Properties predicted by machine learning

ML-HSE06 hybrid DFT predicts that C16H14Cl2Mo2Ru6O5 (P-1) has a predicted least direct gap of 2.28 eV.
ML-HSE06 hybrid DFT predicts that C32H34F4O6W2 (P-1) has a predicted least direct gap of 2.99 eV.
ML-r2SCAN meta-GGA predicts that MgZnMn2Te4 (I-4) has a predicted least direct gap of 2.12 eV.
ML-HSE06 hybrid DFT gives K2In2HfSe6 (Pmn21) a predicted least direct gap of 2.24 eV.
ML-HSE06 hybrid DFT predicts that Ca3SnFeS5 (R3m) has a predicted least direct gap of 1.98 eV.
ML-r2SCAN+rVV10 gives CsKMoSe4 (P21/m) a predicted least direct gap of 1.32 eV.
ML-HSE06 hybrid DFT gives Mg4Zn4Hg2S5O5 (Cm) a predicted least direct gap of 2.05 eV.
ML-HSE06 hybrid DFT gives Bi2OSeCl2 (P3m1) a predicted least direct gap of 2.42 eV.
ML-r2SCAN+rVV10 gives BaAgTaS4 (P21/m) a predicted least direct gap of 2.43 eV.
ML-HSE06 hybrid DFT gives RbAuTe (I4/mmm) a predicted least direct gap of 2.03 eV.
ML-r2SCAN+U gives Cu3Mo4Ir2O16 (P4mm) a predicted least direct gap of 0.54 eV.
ML-r2SCAN meta-GGA predicts that K2Lu2MgCdS6 (P1) has a predicted least direct gap of 3.15 eV.
ML-HSE06 hybrid DFT predicts that Cs2ReBr2Cl4 (I4/mmm) has a predicted least direct gap of 3.00 eV.
ML-HSE06 hybrid DFT predicts that K4OFCl (Cmcm) has a predicted least direct gap of 2.43 eV.
ML-r2SCAN meta-GGA gives Li2AgGe3O6 (P61) a predicted least direct gap of 1.86 eV.
ML-HSE06 hybrid DFT predicts that Sr2Ge2S5 (P21/c) has a predicted least direct gap of 3.12 eV.
ML-r2SCAN meta-GGA gives BaPt3O4 (P32) a predicted least direct gap of 0.68 eV.
ML-HSE06 hybrid DFT gives Zr2B2RuBrCl4 (C2/m) a predicted least direct gap of 0.74 eV.
ML-HSE06 hybrid DFT gives In3Au2I6Br3F6 (P21) a predicted least direct gap of 1.57 eV.
ML-HSE06 hybrid DFT gives RbAlI4 (Pnma) a predicted least direct gap of 4.55 eV.
ML-r2SCAN meta-GGA gives Be3Zn14Cd7Se16S8 (P2/m) a predicted least direct gap of 1.80 eV.
ML-HSE06 hybrid DFT gives CsGa3O3 (C2/m) a predicted least direct gap of 2.77 eV.
ML-r2SCAN+U predicts that KGeP2O7 (P21/c) has a predicted least direct gap of 4.29 eV.
ML-HSE06 hybrid DFT predicts that Ca4CdO5 (I4/m) has a predicted least direct gap of 4.67 eV.